None of the values below was calculated or measured; each is a machine-learned estimate of what the named method would yield. Some random noise has been added.

Going by ML-predicted HSE06, the binding energy for a single Au interstitial paired with Y on a host lattice site at nearest-neighbour distance in silicon (remark: all defects neutral) should be 2.4 eV.
Estimated pair binding energy for SiGe, ordered as zinc blende (the real alloy is random) with a single Na atom replacing Ge sitting right next to substitutional Sr on the Si site (remark: all defects neutral) (ML-predicted HSE06): about 3.4 eV.
Result for substitutional Te on the Si site at an interface site in the Li/SiGe(001) stack (remark: an idealized interface), ML-predicted r2SCAN level, interface segregation energy: -2.7 eV.
The table lists the ML-predicted r2SCAN+rVV10 relaxed film-substrate work of separation for Al(111) bonded to calcium hexaboride-type YB6(111) with 6.9 S atoms per square nanometre in between (remark: this method has passed no lab check, and failed one on pairs that react) as 0.6 J/m2.
For a pair of adjacent defects in SnO2 comprising one Bi atom in place of a host O atom and the Mn_i defect, the pair binding strength (energy by which the neutral pair lies below its separate neutral constituents) at the ML-predicted HSE06 level of theory is 0.2 eV.
In the ML-predicted HSE06 description of one O atom in an interstitial position immediately neighbouring one H atom in place of a host O atom in SrTiO3 (I4/mcm) (remark: all defects neutral), the defect-pair binding energy is 3.2 eV.
Estimated association energy (energy released on pairing, with all species neutral) for one Mn atom in place of a host B atom as a nearest neighbour of a single Nb atom replacing B in cubic BN (ML-predicted HSE06): 0.7 eV.
The predicted binding energy (neutral pair relative to its separate neutral parts, positive if bound) for monolayer WSe2 with one C atom in place of a host Se atom sitting right next to the B adatom, using ML-predicted HSE06, is 2.6 eV.
What does ML-predicted HSE06 give for the neutral complex binding energy of Si with the Ru interstitial sitting right next to Cl at an interstitial site? 0.59 eV.
Using ML-predicted r2SCAN, we find that the interfacial segregation energy (energy at the preferred interface site, taking the semiconductor interior as zero) for the Hf2Ga3/Si(110) interface with a single Pd interstitial (remark: an idealized interface) is -2.24 eV.
The best-site segregation energy (interface minus semiconductor interior) that ML-predicted r2SCAN assigns to a substitutional In atom at the interface of CaSi (CrB type) on SiGe(001) (remark: an idealized interface) is -0.5 eV.
In the ML-predicted HSE06 description of the Li interstitial bound to a vacancy whose nearest neighbours include two N in germanium, the interstitial trapping energy (energy before capture minus energy after, neutral charge states throughout) is 2.6 eV.
